Machine-learning estimates, not calculations

surrogate DFT-r2SCAN run on corundum Al₂O₃, diffusion of aluminum-site carbon via aluminum vacancies, -2 charge state finished: migration barrier = 2.47 eV
ML-predicted DFT-HSE06 run on indium gallium zinc oxide InGaZnO₄ (P2/m), lanthanum-aluminum pair (La(In)–Al(Ga)), alloy in an ordered configuration finished: Eb (positive if bound) for Al(Ga)× + La(In)× ⇌ (Al(Ga)–La(In))× = 0.03 eV
ML-estimated DFT-HSE06 run on monoclinic Ga₂O₃, sodium-carbon pair (Naᵢ–C(O)) (remark: shallow levels aren't counted) finished: (5+/3+) thermodynamic transition level above the valence band edge = 1.85 eV
surrogate DFT-r2SCAN run on anatase TiO₂, cobalt interstitial migration, +2 charge state finished: migration barrier = 0.81 eV
estimated DFT-HSE06 run on quartz (SiO₂) (P3₂21), lithium-potassium pair (Liᵢ–Kᵢ) finished: Eb (positive if bound) for Kᵢ′ + Liᵢ• ⇌ (Kᵢ–Liᵢ)× = 2.09 eV
ML-predicted DFT-HSE06 run on HfO2 (Pca21), Nb on Hf's site next to interstitial Be (remark: shallow levels aren't counted) finished: (2−/3−) thermodynamic transition level above the valence band edge = 5.49 eV
estimated DFT-HSE06 run on zircon-type ZrSiO₄, strontium-gallium pair (Sr(Si)–Ga(Si)) (remark: shallow levels aren't counted) finished: (2+/+) thermodynamic transition level above the valence band edge = 0.32 eV
estimated DFT-HSE06 run on β-Si₃N₄, vacancy-strontium pair (Vac(N)–Sr(Si)) (remark: shallow levels aren't counted) finished: (3+/2+) thermodynamic transition level above the valence band edge = 0.14 eV
ML-DFT-r2SCAN run on Y3Al5O12 (Ia-3d), Mo migration by the interstitial mechanism, garnet, charge +4 finished: migration barrier = 1.62 eV
estimated DFT-HSE06 run on 2H-AlN, hydrogen-phosphorus pair (Hᵢ–P(Al)) finished: Eb (positive if bound) for neutral defects = 2.83 eV
ML-predicted DFT-HSE06 run on rhombohedral LaAlO₃ (R-3c), potassium-barium pair (K(La)–Ba(Al)) finished: Eb (positive if bound) for Ba(Al)′ + K(La)′′ ⇌ (Ba(Al)–K(La))′′′ = -0.07 eV
estimated DFT-HSE06 run on sinoite (Si₂N₂O), hafnium-fluorine pair (Hf(Si)–F(N)) finished: Eb (positive if bound) for F(N)× + Hf(Si)× ⇌ (F(N)–Hf(Si))× = 1.09 eV